Surrogate-model predictions

Calculations on I4/m Nb5Se4(110) on Pbcn W2C(111) with ML-estimated r2SCAN+rVV10 yield a W$_{sep}$ of 2.6 J/m2.
With ML-estimated r2SCAN+rVV10, we obtain for tetragonal MoO$_2$ (100) deposited on cubic LaPd$_3$ (100) a W$_{sep}$ of 2 J/m2.
Calculations on cubic CoGa (110) deposited on CdI2-type PdTe$_2$ (0001) with ML-estimated r2SCAN+rVV10 yield a W$_{sep}$ of 1.4 J/m2.
With ML-estimated r2SCAN+rVV10, we obtain for cubic TiN (100) deposited on orthorhombic Pd$_3$B (110) a W$_{sep}$ of 1.9 J/m2.
Calculations on Fm-3m Co(100) on I4/mcm Mo5Si3(110) with ML-estimated r2SCAN+rVV10 yield a W$_{sep}$ of 4.7 J/m2.
With ML-estimated r2SCAN+rVV10, we obtain for Fm-3m LaSe(100) on Pm-3m TmAu(111) a W$_{sep}$ of 1.5 J/m2.
Calculations on Pm-3m TmMg(110) on P2/c InTaO4(010) with ML-estimated r2SCAN+rVV10 (remark: this method failed a lab check: work of separation) yield a W$_{sep}$ of 2.7 J/m2.
Calculations on Pm-3n Nb3Sn(100) on Fm-3m Ag(100) with ML-estimated r2SCAN+rVV10 yield a W$_{sep}$ of 2.6 J/m2.